Calculated results with some random noise added

Calculations on Cl on O's site next to Sn on Zn's site in wurtzite ZnO [P63mc] with approximate HSE06 yield an E(+1/+3) - E_VBM of 2.39 eV.
Calculations on a pair made of a K interstitial and a substitutional C impurity at the Si site (K_i–C_Si) in alpha-quartz SiO2 with approximate HSE06 yield an E(+1/+2) - E_VBM of 0.59 eV.
Calculations on Pd interstitial migration in rock-salt MgO (q=0) with approximate r2SCAN yield a 3D migration energy barrier Em of 0.54 eV.
With approximate r2SCAN, we obtain for Si migration by the interstitial mechanism in LiTaO3 [R3c] (rhombohedral, charge +4) a 3D migration energy barrier Em of 2.28 eV.
With approximate HSE06, we obtain for a pair made of a H interstitial and a substitutional F impurity at the O site (H_i–F_O) in C-type Sc2O3 an E(−2/−1) - E_VBM of 5.3 eV.
Calculations on a carbon divacancy (VC–VC) in 4H-SiC [P6_3mc, no. 186] with approximate HSE06 yield a pairing energy for neutral pair from neutral constituents (> 0 is attractive) of 1.98 eV.
Calculations on C on N's site next to O on N's site in β-Si3N4 [P63/m] with approximate HSE06 yield a pairing energy for C_N′ + O_N• -> (C_N-O_N)× (> 0 is attractive) of 0.53 eV.
Calculations on Ca interstitial migration in wurtzite BeO (q=+2) with approximate HSE06 (remark: r2SCAN's barrier changed by +0.30 eV from the smaller supercell to the larger, so it may not be converged in the cell's size) yield a migration energy for two-dimensional diffusion in the (0 0 1) plane of 1.73 eV.
Calculations on a pair made of a Li interstitial and a substitutional Fe impurity at the Ga site (Li_i–Fe_Ga) in wurtzite GaN [P6_3mc, no. 186] with approximate HSE06 yield a pairing energy for Fe_Ga′ + Li_i• -> (Fe_Ga-Li_i)× (> 0 is attractive) of 0.96 eV.
With approximate HSE06, we obtain for F on O's site next to Zr on Hf's site in HfO2 [Pca21] (remark: some electrons of F_O–Zr_Hf(-3) may be the host's own) an E(−3/0) - E_VBM of 5.52 eV.
With approximate HSE06, we obtain for a pair made of a substitutional Zr impurity at the Al site and a substitutional Ge impurity at the Al site (ZrAl–GeAl) in sapphire (Al2O3) a pairing energy for neutral pair from neutral constituents (> 0 is attractive) of 2.24 eV.
Calculations on Nb on Sn's site next to Zn on Sn's site in rutile SnO2 [P42/mnm] with approximate HSE06 yield an E(0/+1) - E_VBM of 0.55 eV.